Formula & Space group & System & Theory & Remark & Ionization energy [eV] \\
\hline
(010) FHOZr surface & P2$_1$/c & from the bulk band edges & ML-HSE06 & - & 7.18 \\
(001) BiInO$_3$ surface & Pnma & from the bulk band edges & ML-HSE06 & - & 6.04 \\
(101) HgO$_2$Rb$_2$ surface & I4/mmm & from the bulk band edges & ML-r2SCAN & - & 3.23 \\
Ba3AlIn3F18 & P-1 & (10-1) surface, from the bulk band edges & ML-r2SCAN & - & 8.80 \\
In2S3 & C2/m & (100) surface, from the bulk band edges & ML-HSE06 & - & 6.86 \\
Rb2WCl6 & C2/m & (110) surface, from the bulk band edges & ML-r2SCAN+U+rVV10 & - & 5.91 \\
Cu2HgSiPtS3 & Cm & (010) surface, from the bulk band edges & ML-r2SCAN & - & 5.53 \\
NaErSe2 & R-3m & (10-14) surface, from the bulk band edges & ML-HSE06 & 4f levels left out & 5.50 \\
(10$\bar{1}$1) CdNa$_4$P$_2$ surface & R$\bar{3}$m & from the bulk band edges & ML-HSE06 & - & 3.25 \\
(100) AgAsS$_3$Sr surface & P2$_1$3 & from the bulk band edges & ML-HSE06 & - & 6.02 \\
K2MnF6 & Fm-3m & (311) surface, from the bulk band edges & ML-r2SCAN+U & - & 8.95 \\
(110) GeK$_4$O$_4$ surface & P$\bar{1}$ & from the bulk band edges & ML-r2SCAN & - & 3.42 \\
(102) Al$_2$CTe surface & I$\bar{4}$2d & from the bulk band edges & ML-HSE06 & - & 5.48 \\
Ag4SnP4Pd3O20 & P-1 & (100) surface, from the bulk band edges & ML-HSE06 & - & 7.48 \\
B2MoO6 & I-42m & (101) surface, from the bulk band edges & ML-HSE06 & - & 9.19 \\
Sn3GeO8 & Immm & (001) surface, from the bulk band edges & ML-HSE06 & - & 8.88 \\
(01$\bar{2}$) AgCoFe$_2$O$_6$ surface & P$\bar{1}$ & from the bulk band edges & ML-HSE06 & - & 7.16 \\
(20$\bar{1}$) ordered Hf$_{0.4}$Zr$_{0.6}$O$_2$ surface & C2 & from the bulk band edges & ML-HSE06 & - & 8.09 \\
(212) Cu$_3$O$_8$P$_2$ surface & P$\bar{1}$ & from the bulk band edges & ML-r2SCAN & - & 6.86 \\
(001) Cu$_8$OsSe$_{12}$Si$_3$ surface & P1 & from the bulk band edges & ML-r2SCAN+rVV10 & - & 5.04 \\
(11$\bar{1}$) In$_3$NbO$_{21}$Sc$_6$Ta$_2$ surface & C2/c & from the bulk band edges & ML-r2SCAN & - & 7.06 \\
(100) GaHfO$_5$Sc surface & Cc & from the bulk band edges & ML-HSE06 & - & 7.83 \\
(001) Ga$_2$GeSe surface & Pm & from the bulk band edges & ML-r2SCAN & - & 4.80 \\
(010) MoO$_6$Sr$_2$Ta surface & P2$_1$/c & from the bulk band edges & ML-r2SCAN+U & - & 4.45 \\